Compound & Space group & Case & Theory & Remark & Result \\
\hline
trigonal ZrNb$_7$Ga$_4$Ge$_9$ & P312, no. 149 & - & ML-r2SCAN & - & T$_{lum}$ (film thickness 10 nm) 19 % \\
monoclinic ThVO$_4$I & C2/m, no. 12 & - & ML-r2SCAN & - & estimated lowest direct energy gap with spin–orbit effects 1.3 eV \\
orthorhombic YAg$_4$Pt$_2$ & Cmmm, no. 65 & - & ML-r2SCAN & - & ρ$_{0λ}$ along the best axis 13 ×10⁻¹⁶ Ω m² \\
orthorhombic Mn$_2$ZnSiS$_4$ & Pmn2$_1$, no. 31 & vacancy on the Mn sublattice & ML-DD-RSH-CAM & further charges may be stable & (0/1−) thermodynamic transition level below the conduction band edge 2.0 eV \\
monoclinic rhodium trifluoride & C2/m, no. 12 & - & ML-r2SCAN+rVV10 & - & phonon contribution to the Helmholtz free energy (T = 1000 K) -227 meV atom⁻¹ \\
Na2Se3 & Imm2 & - & ML-HSE06, of the electrons alone, at long wavelengths & - & optical index n 2.4 \\
cubic Mn$_6$Ga$_2$CSe & Fm$\bar{3}$m, no. 225 & - & ML-r2SCAN & - & reflectance (λ = 450 nm) 46 % \\
tetragonal Zn$_2$SnS$_4$ & I$\bar{4}$2m, no. 121 & - & ML-r2SCAN & - & largest phonon DOS gap 41 cm^-1 \\
Rb2IF7 & C2/c & at 300 K & ML-r2SCAN & - & heat-capacity-weighted mean anharmonic linewidth relative to frequency (%) 7.8 \\
TlAg2ScF6 & R-3 & - & ML-r2SCAN shifted to the HSE06 gap & - & refractive index at 589 nm 1.7 \\
tetragonal strontium niobium oxynitride & P4mm, no. 99 & - & ML-r2SCAN & - & ΔE to next CB 2.0 eV \\
hexagonal Mg$_3$Ru$_3$Ti$_2$B & P$\bar{6}$2m, no. 189 & - & ML-r2SCAN & - & DOS at E$_F$ 0.49 per eV per atom \\
Sr3CaGa2 & Immm & - & ML-r2SCAN & - & ε″ (interband, 1.25 eV) 21 \\
rhombohedral LiSr$_3$NbO$_6$ & R$\bar{3}$c, no. 167 & - & ML-r2SCAN & - & intensity of the strongest IR band 2236 km/mol \\
C18H12Br2F4V2 & P-1 & - & ML-r2SCAN with spin–orbit coupling & - & linear spin-splitting coefficient of the conduction band 0.000 eV Å \\
tetragonal strontium indium sulfide & I422, no. 97 & - & ML-r2SCAN & - & energy offset between the first and second valence bands 0.00 eV \\
tetragonal Al$_4$ZnCo$_4$Te$_3$Pd$_6$ & P4mm, no. 99 & - & ML-r2SCAN & - & reflectance (λ = 650 nm) 54 % \\
cubic HfCoPtZn & F$\bar{4}$3m, no. 216 & - & ML-r2SCAN & - & reflectance (λ = 633 nm) 48 % \\
triclinic C$_6$H$_{11}$N$_3$O$_6$ & P$\bar{1}$, no. 2 & - & ML-r2SCAN & - & cell volume per atom 8.7 Å³/atom \\
CuPtGa2Te4 & I-4 & - & ML-r2SCAN+rVV10 & - & P-wave velocity V$_P$ 3.6 km s⁻¹ \\
tetragonal YRu$_2$SiP & I4mm, no. 107 & - & ML-r2SCAN & - & ρ$_{calc}$ 7.3 g/cm3 \\
tetragonal Sr$_2$Cu$_3$TeGe$_4$ & P$\bar{4}$m2, no. 115 & - & ML-r2SCAN & - & single-crystal elastic constant C12 46 GPa \\
tetragonal Ca$_2$NiPt$_3$Ge$_4$ & I$\bar{4}$2m, no. 121 & - & ML-r2SCAN & - & single-crystal elastic constant C66 11 GPa \\
hexagonal La$_3$NiAl$_3$Si$_2$ & P$\bar{6}$2m, no. 189 & - & ML-r2SCAN & - & reflectance at the local minimum of the reflection spectrum 51 % \\
hexagonal Ag$_2$IrF$_6$ & P$\bar{6}$2m, no. 189 & vacancy on the F sublattice, at the chemical potential limit most favorable to the defect & ML-r2SCAN with HSE06 band edges & further charges may be stable & E$_{form}$ at the VBM (q = -1) 3.0 eV \\
tetragonal cadmium metaniobate & P$\bar{4}$2$_1$c, no. 114 & - & ML-r2SCAN & - & infrared intensity sum 17944 km/mol \\
TbFe2Si2C & P4/mmm & - & ML-r2SCAN & - & ρ$_{0λ}$ along the best axis 20 ×10⁻¹⁶ Ω m² \\
orthorhombic Y$_3$AuAl & Cmcm, no. 63 & - & ML-r2SCAN & - & reflectance (λ = 450 nm) 46 % \\
Imm2 Cu2GeTe3(010) on P63/m Si3N4(10-10) & - & - & ML-r2SCAN+rVV10 & - & interface dipole -1.0 eV \\
Sc2SnO5 & Pnnm & - & ML-r2SCAN with spin–orbit coupling & - & r²SCAN bandgap including SOC 3.7 eV \\
trigonal Ge$_2$Sb$_2$Te$_5$(0001)/monoclinic As$_2$Se$_3$(010) interface & - & - & ML-r2SCAN+rVV10 & - & minimum atom–atom distance between film and substrate 3.5 Å \\
orthorhombic KMoO(W$_2$O$_7$) & P2$_1$2$_1$2$_1$, no. 19 & - & ML-r2SCAN+U shifted to the HSE06 gap & - & refractive index n$_c$ at 589 nm 2.3 \\